Estimates for ideal, clean interfaces

## Nb3S4(11-20) on a TaB(001) substrate
surrogate r2SCAN+rVV10 results
work of separation: 2.8 J/m²

## Cu(001)–C49-type TiSi2(111) interface
surrogate r2SCAN+rVV10 results
remark: this method has passed no lab check, and failed one on pairs that react
work of separation: 2.9 J/m²

## Nb3Si(100) on a Zr3GeO8(001) substrate
surrogate r2SCAN+rVV10 results
remark: this method failed a lab check: work of separation
work of separation: 2.6 J/m²

## R-3m CuAlO2(01-12) on Pnma BeAl2O4(100)
surrogate r2SCAN+rVV10 results
work of separation: 1.2 J/m²

## TaB(111) on a PtSi(101) substrate
surrogate r2SCAN+rVV10 results
work of separation: 3.6 J/m²

## Cr(110)–Nb-terminated NbB2(0001) interface
surrogate r2SCAN+rVV10 results
remark: this method has passed no lab check, and failed one on pairs that react
work of separation: 4.8 J/m²

## TiSi(001) on a SrMg2Bi2(0001) substrate
surrogate r2SCAN+rVV10 results
remark: this method failed a lab check: work of separation
work of separation: 1.2 J/m²

## P4/nmm LaOF(001) on Pnma BaH2(100)
surrogate r2SCAN+rVV10 results
work of separation: 1.2 J/m²

## Hf2Si(211) on a ZrH2(101) substrate
surrogate r2SCAN+rVV10 results
work of separation: 2.7 J/m²

## TiRu(100) on a RuAs2(010) substrate
surrogate r2SCAN+rVV10 results
remark: this method failed a lab check: work of separation
work of separation: 3.4 J/m²

## ZrGe(001) on a Dy2O2Te(102) substrate
surrogate r2SCAN+rVV10 results
remark: this method failed a lab check: work of separation
work of separation: 1.4 J/m²

## NiAl(110) on a LaPt2(110) substrate
surrogate r2SCAN+rVV10 results
work of separation: 3 J/m²

## C2/m Y2Si2O7(110) on Pmn21 Ag3PS4(100)
surrogate r2SCAN+rVV10 results
work of separation: 0.6 J/m²

## MoC(10-10) on a V3Sn(111) substrate
surrogate r2SCAN+rVV10 results
work of separation: 4.8 J/m²

## V5Si3(110) on a Ta(110) substrate
surrogate r2SCAN+rVV10 results
work of separation: 4.8 J/m²

## PbSe(111) on a SrCO3(101) substrate
surrogate r2SCAN+rVV10 results
work of separation: 0.3 J/m²

## NiSb(10-10) on a hexagonal NbN(10-11) substrate
surrogate r2SCAN+rVV10 results
work of separation: 2.4 J/m²

## Ce(111) on Pd2Si(11−21) (Fe2P structure)
surrogate r2SCAN+rVV10 results
remark: this method has passed no lab check, and failed one on pairs that react
work of separation: 2.9 J/m²

## TaSi2(10-11) on a Mo(110) substrate
surrogate r2SCAN+rVV10 results
work of separation: 4.3 J/m²

## Sc3InN(100) on a FePd(101) substrate
surrogate r2SCAN+rVV10 results
work of separation: 3.2 J/m²

## LiPb(10-11) on a LuNbO4(110) substrate
surrogate r2SCAN+rVV10 results
remark: this method failed a lab check: work of separation
work of separation: 1.4 J/m²

## hexagonal CdS(10-10) on a CaO(100) substrate
surrogate r2SCAN+rVV10 results
work of separation: 0.7 J/m²

## Ni(111)–Cu2O(111) interface
surrogate r2SCAN+rVV10 results
remark: this method failed a lab check: a work of adhesion's change between two substrates
work of separation: 2.4 J/m²

## CrB4(001) on an YPt2(111) substrate
surrogate r2SCAN+rVV10 results
work of separation: 4 J/m²

## SmRh(111) on an Ag2BaS2(10-11) substrate
surrogate r2SCAN+rVV10 results
remark: this method failed a lab check: work of separation
work of separation: 1.7 J/m²

## Hf(10-10) on a TlF(100) substrate
surrogate r2SCAN+rVV10 results
remark: this method failed a lab check: work of separation
work of separation: 1.2 J/m²

## CuPd(110)–α-cristobalite-type SiO2(101) interface
surrogate r2SCAN+rVV10 results
remark: this method failed a lab check: a work of adhesion's change between two substrates
work of separation: 0.3 J/m²

## Cu(111) on a B13C2(01-12) substrate
surrogate r2SCAN+rVV10 results
work of separation: 3.5 J/m²

## Na(110)–NaTaO3(010) interface
surrogate r2SCAN+rVV10 results
remark: this method failed a lab check: a work of adhesion's change between two substrates
work of separation: 0.7 J/m²

## Ca(001) on Ta2Si(101) (CuAl2 structure)
surrogate r2SCAN+rVV10 results
remark: this method has passed no lab check, and failed one on pairs that react
work of separation: 2 J/m²

## AuSn4(001) on a MnAl(001) substrate
surrogate r2SCAN+rVV10 results
work of separation: 2.3 J/m²

## P6/mmm ZrB2(10-11) on Pm-3m ZrRu(110)
surrogate r2SCAN+rVV10 results
work of separation: 4.6 J/m²